Neural-network predictions for known or invented materials (not first-principles results).

When the (311) surface of Mn7MoSn16 (P222) is calculated with ML-r²SCAN, the surface energy γ is 0.70 J/m^2. We ran ML-r²SCAN on the (112) facet of RhTi3N (Cmcm) and found that its surface energy γ is 2.29 J/m^2.